crystal  space group  case  functional  remark  result
niobium selenide Nb5Se4  I4/m, tetragonal  -  ML-r²SCAN  -  free-carrier plasma frequency 2.9 eV
potassium sodium lanthanum bromide KNaLa2Br8  P-3m1, trigonal  -  ML-HSE06  -  predicted bandgap energy 5.1 eV
niobium monotelluride (NbTe)  Pnma, orthorhombic  (100) facet  ML-r²SCAN  -  surface energy 0.6 J m-2
intermetallic Sr2AuAl  P63mc, hexagonal  -  ML-r2SCAN+rVV10  -  predicted bandgap energy 0.0 eV
barium copper nitride Ba8CuN2  C2/m, monoclinic  -  ML-r²SCAN  -  free-carrier plasma frequency 1.3 eV
(20-21)-oriented InNb6Te3Se5 surface  P-6, hexagonal  -  ML-r2SCAN+rVV10  -  surface energy 0.9 J m-2
titanium vanadium oxide TiVO4  I41md, tetragonal  (112) facet  ML-r2SCAN+U+rVV10  -  surface energy 1.0 J m-2
monolayer α-In2Se3 (tetrahedral In down)/Al(111) interface  -  -  ML-r2SCAN+rVV10  -  work of separation without relaxation 0.3 J m-2
nickel platinum antimonide Ni8Pt2Sb  C2/m, monoclinic  -  ML-HSE06  -  predicted bandgap energy 0.0 eV
cubic CuCl(100)/low-pressure Mg3BN3(10-10)  -  -  ML-r2SCAN+rVV10  this method failed a lab check  work of separation 1.1 J m-2
amorphous Sb92Ti5Sc3 oxide  -  -  ML-HSE06  a learned potential made the glass  predicted gap with tail states 3.5 eV
WTa gate on a-ZrO2, interfacial oxygen 2 nm⁻²  -  -  ML-r²SCAN  a learned potential made the glass; this method failed a lab check  EWF 4.0 eV